Surrogate-model predictions for known or invented materials (not simulated directly):

Calculations on cubic Zn<sub>3</sub>RuO<sub>5</sub> [No. 221] with ML-PBEsol yield a room-temperature resistivity of 64 μΩ·cm.
Calculations on Al3Sn2Te2Mo10Se3 [C2/m] with ML-r2SCAN yield a room-temperature resistivity of 102 μΩ·cm.
With ML-r2SCAN, we obtain for Cu12Zn3Ga [P4/mmm] a room-temperature resistivity of 4.17 μΩ·cm.
Calculations on rhombohedral BaLaSe<sub>2</sub> [No. 166] with ML-r2SCAN yield a room-temperature resistivity of 29.4 μΩ·cm.